Neural-network predictions for known or invented materials.

NiZn4O8 (space group C2/m), (10-1) surface, from the bulk band edges by ML-HSE06 -> valence band maximum below the vacuum level 7.2 eV